## Zr in Co at 900 K
ML-r²SCAN results
free energy of segregation to grain boundaries: -0.97 eV

## monolayer PbI2 on TaN(110)
ML-r2SCAN+rVV10 results
unrelaxed work of separation: 2.37 J/m²

## Tb4Rh2C3 [#10], (30-1) face
an ML model of the study of adsorption in HSE06 (starting from r2SCAN's structures) results
adsorption energy of O by HSE06: -2.19 eV

## β-In0.5Ga1.5O3/β-In0.25Ga1.75O3 on β-Al1.5In0.25Ga0.25O3(001)
an ML model of a dielectric-dependent hybrid+SOC results
remark: this method failed a lab check
hole barrier from the first layer into the second: 0.13 eV

## In(101) on LiAlO2(100) (γ-LiAlO2 structure)
ML-r2SCAN+rVV10 results
remark: this method failed a lab check
work of separation: 0.36 J/m²

## TaP(001) covered by Bi2Al4O9(100)
ML-r2SCAN+rVV10 results
remark: this method failed a lab check
work of separation: 2.64 J/m²

## a-Ge–Sb–Te–Se (21 at.% Ge, 26 at.% Sb, 27 at.% Te and 26 at.% Se)
ML-r2SCAN+rVV10 results
remark: a learned potential made the glass
density: 5.40 g/cm³

## Os(0001) in contact with Ti-terminated Ti2AlC(0001)
ML-r2SCAN+rVV10 results
remark: this method failed a lab check
work of separation: 6.13 J/m²